Estimated by a model fitted to DFT

According to ML-r2SCAN+rVV10, tetragonal ZrAl₃(001) on B2 NdZn(110) has a work of separation of 2.3 J/m². At the ML-r2SCAN+rVV10 level, monoclinic Lu₂WO₆(101) on t-HfO₂(001) shows a work of separation of 1.9 J/m². According to ML-r2SCAN+rVV10, R3m NiS(02-21) on Pnma Ca3AsN(100) (remark: this method failed a lab check: work of separation) has a work of separation of 1.2 J/m². According to ML-r2SCAN+rVV10, Fm-3m Rh(100) on I4/mmm Gd2BiO2(001) has a work of separation of 3.8 J/m². At the ML-r2SCAN+rVV10 level, Fm-3m ZrO2(110) on Ama2 Sr2SnS4(100) shows a work of separation of 0.8 J/m². At the ML-r2SCAN+rVV10 level, B2 ThTe(110) on cubic V₃Sb(110) shows a work of separation of 3.1 J/m². At the ML-r2SCAN+rVV10 level, a Ce(111)/YTaO₄(010) (M′-fergusonite structure) stack (remark: this method failed a lab check: a work of adhesion's change between two substrates) shows a work of separation of 1.3 J/m². According to ML-r2SCAN+rVV10, Pm-3m Ti3AlC(100) on Pm-3m YbIn(100) has a work of separation of 2.4 J/m². At the ML-r2SCAN+rVV10 level, tetragonal Ti₂N(110) on hexagonal GaS(0001) (remark: this method failed a lab check: work of separation) shows a work of separation of 2.5 J/m². According to ML-r2SCAN+rVV10, a La(111)/LiGaO₂(010) (β-NaFeO2 structure) stack (remark: this method failed a lab check: a work of adhesion's change between two substrates) has a work of separation of 2.3 J/m². According to ML-r2SCAN+rVV10, body-centered cubic Na(100) on cubic PtP₂(100) (remark: this method failed a lab check: work of separation) has a work of separation of 1.5 J/m². At the ML-r2SCAN+rVV10 level, hexagonal Ru(101̄0) on orthorhombic CsPbBr₃(010) (remark: this method failed a lab check: work of separation) shows a work of separation of 1.4 J/m².